# Values estimated by a neural network

Formula & Symmetry & System & Functional & Remark & Result \\
\hline
Li$_2$GaC$_3$ & P$\bar{3}$m1, #164 & - & ML-r2SCAN, quasi-harmonic to first order & - & mean linear thermal expansion coefficient at 300 K from r2SCAN 20.4 ppm/K \\
face-centered cubic Pd & - & dilute solid solution of strontium & ML-r2SCAN meta-GGA & - & solution energy relative to the elemental solute -0.58 eV \\
rhombohedral RbHoS$_2$(11$\bar{2}$0)/cubic MgSe$_2$(100) & - & - & ML-r2SCAN+rVV10 with HSE06 band edges & 4f levels left out & VBM of RbHoS$_2$ relative to MgSe$_2$ -0.47 eV \\
cubic GaP(100)/HfO$_2$(112) (I4$_1$/amd) & - & - & ML-r2SCAN+rVV10 with HSE06 band edges & - & VBM of GaP relative to HfO$_2$ 3.44 eV \\
LaGeBi$_2$Se$_2$ (10$\bar{1}$1) & P6$_3$/mmc, #194 & - & ML-r2SCAN meta-GGA & - & surface energy σ 0.30 J/m^2 \\
Sn$_5$H$_8$N$_4$O$_3$ & P2$_1$, #4 & - & ML-r2SCAN+rVV10 & - & effective mass (holes) 1.24 m_e \\
V$_8$In$_2$SbTe$_{17}$ (111) & F$\bar{4}$3m, #216 & - & ML-r2SCAN+rVV10 & - & work function 4.71 eV \\
AgBO2 & I-42d & Ag migration by the vacancy mechanism, charge: 1, path: the easiest & ML-HSE06 on a learned potential's paths & - & migration barrier 0.33 eV \\
Ti$_8$Sn$_5$Au$_2$ & Cmmm, #65 & - & ML-r2SCAN meta-GGA & - & estimated band-gap energy 0.00 eV \\
Sr$_5$As$_2$S$_2$ & R$\bar{3}$m, #166 & $\mathrm{Ge_{S}}$ defect & an ML model of the study of a defect (r2SCAN, against HSE06's band edges) & further charges may be stable & E$_f$(defect) at E$_F$ = (E$_V$ + E$_C$)/2 for the most favorable chemical potentials 1.36 eV \\
Ca & Im$\bar{3}$m, #229 & dilute solid solution of tin & ML-r2SCAN meta-GGA & - & solution energy relative to the elemental solute -1.38 eV \\
K$_4$SiSe$_4$ (100) & P4$_2$/nmc, #137 & - & ML-r2SCAN+rVV10 & - & surface energy σ 0.30 J/m^2 \\
Gd2ZnIn & P4/mmm & - & ML-r2SCAN meta-GGA & - & bulk modulus 60 GPa \\
ZrRe4N8 & P63/mmc & - & ML-r2SCAN meta-GGA & - & room-temperature resistivity 94 micro-ohm cm \\
Sc$_6$AuAs$_2$Se$_3$ (001) & C2/m, #12 & - & ML-r2SCAN meta-GGA & - & work function 3.94 eV \\
Si3H9Li2NO7Ti & P-1 & - & ML-r2SCAN+rVV10 & - & m$_e$* 21.3 m_e \\